# Values estimated by a neural network for real and hypothetical materials (not simulated directly)

ML-r2SCAN gives a (211)-oriented Mg₃Ta₂Hg₂B₂O₁₃ surface (Fd3̄m) a valence band maximum below the vacuum level of 6.11 eV.
ML-r2SCAN+rVV10 predicts that Mg(0001) on WB(112) (α-MoB structure) (remark: this method failed a lab check) has an interfacial cleavage energy of 2.36 J m⁻².
ML-r2SCAN predicts that SrMnAs₂ (P4/nmm) has a G of 33.0 GPa.
ML-r2SCAN+rVV10 predicts that a (120)-oriented ZnZrTe₂ surface (Amm2) has a WF of 4.18 eV.
ML-r2SCAN gives InSiNi3B2 (R-3) an estimated electronic band gap of 0.00 eV.
ML-r2SCAN predicts that Ti40ZnFe32Pd7 (I4/mmm) has a formation energy per atom of -0.26 eV/atom.
ML-r2SCAN with HSE06's shift predicts that amorphous Ga60Si40 oxide (remark: a learned potential made the glass; this method failed a lab check) has an estimated Tauc-plot optical bandgap of 4.24 eV.
ML-HSE06 predicts that Ca₃Y₄Ag₆W₃S₁₈ (P1) has an estimated electronic band gap of 1.11 eV.
ML-r2SCAN+rVV10 predicts that Ru(101̄0)/V₂MoO₈(010) (remark: this method failed a lab check) has a work of separation (WoS) of 2.45 J m⁻².
ML-r2SCAN gives SiO₂-GeO₂ glass (molar ratio 96:4) (remark: a learned potential made the glass) a low-frequency dielectric constant of 3.79.
an ML model of the study of adsorption in HSE06+D4 (starting from r2SCAN's structures) gives a (211)-oriented HfAl₃ surface (I4/mmm) an adsorption energy ΔE_H calculated with HSE06+D4 of -0.77 eV.
ML-r2SCAN+rVV10 gives ZrO₂–HfO₂–Ta₂O₅ glass (58.5 mol% ZrO₂, 39 mol% HfO₂, 2.6 mol% Ta₂O₅) (remark: a learned potential made the glass) a density of 7.18 g/cm3.
ML-r2SCAN+rVV10 predicts that V2PtSe7 (C2/m) has a G of 20.1 GPa.
ML-r2SCAN predicts that K₂CO₃ (Cmc2₁) (absolute temperature 300 K) has a lattice contribution to thermal conductivity in the isotopically pure limit of 1.08 W m⁻¹ K⁻¹.
ML-DD-RSH-CAM gives H in an interstitial position in RhGeTe₃ (R3̄) (remark: further charges may be stable) an E(−1/0) - E_VBM of 0.35 eV.
ML-r2SCAN+rVV10 with HSE06 band edges predicts that Pnnm PtGe2(010) on Amm2 La4O4Se3(110) (remark: this method failed a lab check) has a Schottky barrier Φ_n of 0.68 eV.
ML-r2SCAN+rVV10 predicts that amorphous Si94Ta6 oxynitride with 75% N (remark: a learned potential made the glass) has a density of 3.42 g/cm3.
ML-r2SCAN predicts that Er₂Sn₂PdRh (Cmmm) has a bulk modulus B_0 of 105 GPa.
ML-r2SCAN and r2SCAN+rVV10 predicts that Mg3HgS4 (P-43m) has a static dielectric constant κ of 8.3.
ML-r2SCAN gives the AlP(001)–AuCu₃ interface an areal energy density of the interface of 0.95 J m⁻².
ML-r2SCAN+rVV10 gives La₂O₃–Ta₂O₅–Bi₂O₃ glass (41 mol% La₂O₃, 30 mol% Ta₂O₅, 29 mol% Bi₂O₃) (remark: a learned potential made the glass) a density of 7.51 g/cm3.
ML-r2SCAN with HSE06 band edges gives a Sc monovacancy in Sc₂Si₂O₇ (P2₁/c) (in the growth regime where the defect forms most readily) (remark: further charges may be stable) a formation energy ΔE_f with the Fermi level at the center of the bandgap of 2.47 eV.
an ML model of the study of adsorption in HSE06 (starting from r2SCAN's structures) predicts that a (210)-oriented Ba₂GeN₂ surface (P4₂/mbc) has a HSE06 adsorption energy of CO of -1.18 eV.
ML-DD-RSH-CAM with spin-orbit coupling predicts that Ba₃CaHfC₃O₁₂ (P2₁/m) has an estimated electronic band gap of 8.40 eV.